Surrogate-model predictions for real and hypothetical materials:

Bi3Np4 [I-43d, cubic]
functional: ML-DFT (r2SCAN)
G: 30.0 GPa

Cu2ZnTiS4 [I-42m], (110) surface
functional: an ML model of the study of adsorption in HSE06+D4 (starting from r2SCAN+rVV10's structures)
ΔE_O* (HSE06+D4): 1.26 eV